Machine-learning estimates, not calculations

{"formula": "BaTe3(101)/AgScSe2(10-12) interface", "xc": "surrogate r2SCAN+rVV10", "work of separation [J/m²]": 0.54}
{"formula": "Pt2Ge(10-11)/AgBr(110) interface", "xc": "surrogate r2SCAN+rVV10", "remark": "this method failed a lab check: work of separation", "work of separation [J/m²]": 1.17}
{"formula": "YbIn(111)/InSb(100) interface", "xc": "surrogate r2SCAN+rVV10", "remark": "this method failed a lab check: work of separation", "work of separation [J/m²]": 1.45}
{"formula": "Nb3S4(10-10)/NbGe2(10-10) interface", "xc": "surrogate r2SCAN+rVV10", "work of separation [J/m²]": 2.3}
{"formula": "NdGa2(0001)/TiRu(111) interface", "xc": "surrogate r2SCAN+rVV10", "work of separation [J/m²]": 4.21}
{"formula": "Fm-3m Ir2P(100) on I4/mmm Ca4As2O(001)", "xc": "surrogate r2SCAN+rVV10", "remark": "this method failed a lab check: work of separation", "work of separation [J/m²]": 2.36}
{"formula": "Pd4Se(100)/Ba3V2O8(01-12) interface", "xc": "surrogate r2SCAN+rVV10", "remark": "this method failed a lab check: work of separation", "work of separation [J/m²]": 0.92}
{"formula": "P-62m Pt2Ge(11-21) on Pm-3m Ti3InN(111)", "xc": "surrogate r2SCAN+rVV10", "work of separation [J/m²]": 4.17}
{"formula": "TaNi3(100)/CaSb2O6(10-11) interface", "xc": "surrogate r2SCAN+rVV10", "remark": "this method failed a lab check: work of separation", "work of separation [J/m²]": 2.64}
{"formula": "Ag3Sn(021)/Hf3Si2(111) interface", "xc": "surrogate r2SCAN+rVV10", "work of separation [J/m²]": 2.8}
{"formula": "Au(001) on MoN-ended MoN(11−20) (δ-MoN type)", "xc": "surrogate r2SCAN+rVV10", "remark": "this method has passed no lab check, and failed one on pairs that react", "work of separation [J/m²]": 2.56}
{"formula": "Co2Si(101)/Ba2Bi2O5(10-1) interface", "xc": "surrogate r2SCAN+rVV10", "remark": "this method failed a lab check: work of separation", "work of separation [J/m²]": 1.42}